C12H12Br3N2Sb(0 1 0) surface (space group P-1), from the bulk band edges by ML-HSE06 hybrid DFT => ionisation energy 6.01 eV